Approximate values from a learned model for known or invented materials (not calculations)

Calculations on Ta₂Cr₄Cu₂W₃N₅ (space group C2/m, monoclinic) with ML-r²SCAN yield a universal anisotropy factor AU of 0.275.
Calculations on HfRhPdIn (space group Pna2₁, orthorhombic) with ML-r²SCAN yield a universal anisotropy factor AU of 2.04.
Calculations on Ba₅Zn₇Cu₁₁SnPd₇ (space group P4₂/mcm, tetragonal) with ML-r²SCAN yield a universal anisotropy factor AU of 0.85.
With ML-r²SCAN, we obtain for LaIn₂Ir (space group Cmcm, orthorhombic) a universal anisotropy factor AU of 2.02.
Calculations on La₃OIn (space group Cmcm, orthorhombic) with ML-r²SCAN yield a universal anisotropy factor AU of 0.265.
With ML-r²SCAN, we obtain for ZrPd6Au (space group P4/mmm) a universal anisotropy factor AU of 1.12.
With ML-r²SCAN, we obtain for BaNiMn (space group Imma, orthorhombic) a universal anisotropy factor AU of 0.72.
Calculations on CaNiGe (space group Pnma, orthorhombic) with ML-r²SCAN yield a universal anisotropy factor AU of 0.63.
Calculations on Ba₂Lu₂MgTe₂O₁₂ (space group R3̄, rhombohedral) with ML-r2SCAN+U yield a universal anisotropy factor AU of 0.59.
With ML-r2SCAN+rVV10, we obtain for Sr₂LaGaS₅ (space group P1̄, triclinic) a universal anisotropy factor AU of 0.63.
Calculations on ZnMnTi₂O₆ (space group R3̄, rhombohedral) with ML-r2SCAN+U yield a universal anisotropy factor AU of 1.19.
With ML-r²SCAN, we obtain for Sn₂Rh₄GaAs₃ (space group P4̄m2, tetragonal) a universal anisotropy factor AU of 0.49.
With ML-r2SCAN+rVV10, we obtain for Si₁₃H₁₀CdFPO₅ (space group P1̄, triclinic) a universal anisotropy factor AU of 3.1.
With ML-r²SCAN, we obtain for Rb2Li2Ag4Se5 (space group P-1) a universal anisotropy factor AU of 0.67.
With ML-r²SCAN, we obtain for Y₆As₂P₃Se (space group C2/m, monoclinic) a universal anisotropy factor AU of 0.45.
Calculations on Tb₃Tl₅ (space group Cmcm, orthorhombic) with ML-r²SCAN yield a universal anisotropy factor AU of 0.275.